Surrogate-model predictions for real and hypothetical materials (not calculations):

When the (213) surface of Ti9S2 (space group I41/amd) is calculated with ML-r²SCAN, the surface energy γ is 1.9 J m-2.

We ran ML-r²SCAN+U+rVV10 on triclinic Mn7Sb10O18Br8 (space group P-1) and found that its predicted Eg is 2.5 eV.

We ran ML-r²SCAN+U on orthorhombic Sr2B2O5 (space group Immm) and found that its predicted Eg is 4.2 eV.

We ran an ML model of a dielectric-dependent hybrid + SOC on the BaSn0.5Ti0.5O3/BaSnO3 heterojunction, (001) orientation, at the in-plane lattice constant of KTa0.5Nb0.5O3 (remark: this method failed a lab check) and found that its valence band offset of the first layer with respect to the second layer is 0.4 eV.

We ran ML-r²SCAN on a (112) slab of tetragonal manganese silicide Mn5Si3 (space group P4/mmm) and found that its work function Φ is 4.4 eV.

We ran an ML model of a dielectric-dependent hybrid + SOC on the KNbO3/BaTi0.25Ge0.75O3 heterojunction, (001) orientation, at the in-plane lattice constant of BaTi0.25Ge0.75O3 (remark: this method failed a lab check) and found that its conduction band offset of the second layer with respect to the first layer is 0.5 eV.

When iron-yttrium-silicon-nitrogen glass (69 at.% Fe, 9 at.% Y, 9 at.% Si and 13 at.% N) is calculated with ML-r²SCAN (remark: a learned potential made the glass), the density ρ is 6.6 g/cm^3.

We ran ML-r²SCAN+rVV10 on Mg47.1Al4.7O36.7N11.6 glass (remark: a learned potential made the glass) and found that its density ρ is 2.8 g/cm^3.

We ran ML-r²SCAN+rVV10 on Fe(110)/BeAl2O4(100) (olivine structure) (remark: this method failed a lab check) and found that its interfacial cleavage energy is 2.0 J m-2.

We ran an ML model of a dielectric-dependent hybrid + SOC on PbTiO3/LaScO3 on BiAl0.25Sc0.75O3(001) (remark: this method failed a lab check) and found that its conduction band offset of the second layer with respect to the first layer is 2.8 eV.

When a (111) slab of orthorhombic platinum germanide Pt3Ge5 (space group Cmmm) is calculated with ML-r²SCAN, the work function Φ is 4.6 eV.

When the AuAl2(111)–single-layer ZrSe3 interface is calculated with ML-r²SCAN+rVV10 with HSE06 band edges (remark: this method failed a lab check), the electron barrier height is 0.3 eV.